{"compound": "hexagonal TiZnAl", "space_group": "No. 187", "method": "ML-r2SCAN", "bulk modulus B0 [GPa]": 116}
{"compound": "interface of LaScO3 with LaAl0.5In0.5O3, strained to KTaO3 (001)", "method": "an ML model of a dielectric-dependent hybrid with spin–orbit coupling", "remark": "this method failed a lab check", "ΔEc (LaAl0.5In0.5O3 relative to LaScO3) [eV]": 0.00}
{"compound": "a-HfO2–SiO2–La2O3–Al2O3 (48.3 mol% HfO2, 36.8 mol% SiO2, 9.2 mol% La2O3, 5.7 mol% Al2O3)", "method": "ML-r²SCAN+rVV10", "remark": "a learned potential made the glass", "Young's modulus E [GPa]": 102}
{"compound": "CaTiO3 (100) with a Sb (0001) overlayer", "method": "ML-r²SCAN+rVV10 with HSE06 band edges", "electron barrier height [eV]": 0.65}
{"compound": "alpha-Cu(H2PO2)2", "method": "ML-r2SCAN", "formation energy per atom [eV/atom]": -1.08}
{"compound": "two-layer Nb2ZrS2", "method": "ML-r²SCAN+rVV10", "remark": "this method failed a lab check", "work of separation W_sep [J m⁻²]": 0.486}
{"compound": "a-Si0.79Mg0.21O0.57N0.82", "method": "ML-r²SCAN with HSE06's shift", "remark": "a learned potential made the glass; this method failed a lab check", "predicted Eg (Tauc) [eV]": 4.99}
{"compound": "(103) tetragonal BaAu2S2 surface", "space_group": "No. 141", "method": "ML-r2SCAN", "IP [eV]": 4.91}
{"compound": "orthorhombic La3Mg14In3Ga4Si4", "space_group": "No. 71", "method": "ML-r2SCAN", "intrinsic resistivity at 300 K [μΩ cm]": 53}
{"compound": "orthorhombic RbS3P3", "space_group": "No. 62", "system": "V_{P}, under the most favorable growth conditions for the defect", "method": "ML-r²SCAN+rVV10 with HSE06 band edges", "remark": "further charges may be stable", "defect formation energy E^f for a mid-gap Fermi level [eV]": 1.48}
{"compound": "interface of LaGaO3 with K0.5Ag0.5TaO3, strained to SrTiO3 (001)", "method": "an ML model of a dielectric-dependent hybrid with spin–orbit coupling", "remark": "this method failed a lab check", "ΔEv (LaGaO3 relative to K0.5Ag0.5TaO3) [eV]": -0.36}
{"compound": "InP/Al0.625Ga0.375Sb on InP(110)", "method": "ML-HSE06 with spin–orbit coupling", "remark": "this method failed a lab check", "ΔEv (InP relative to Al0.625Ga0.375Sb) [eV]": -1.10}
{"compound": "(001) monoclinic Zr5Mo surface", "space_group": "No. 12", "method": "ML-r2SCAN", "vacuum work function [eV]": 3.29}
{"compound": "amorphous Fe69Ni15W11P5 alloy (at.%)", "method": "ML-r2SCAN", "remark": "a learned potential made the glass", "energy of formation from the elements [eV/atom]": 0.13}
{"compound": "tetragonal Y4IrPd3", "space_group": "No. 109", "method": "ML-r2SCAN", "ħω_p [eV]": 4.42}
{"compound": "interface of AlAs0.4375Sb0.5625 with In0.3125Ga0.6875As, strained to InP (001)", "method": "ML-HSE06 with spin–orbit coupling", "remark": "this method failed a lab check", "ΔEc (In0.3125Ga0.6875As relative to AlAs0.4375Sb0.5625) [eV]": -0.86}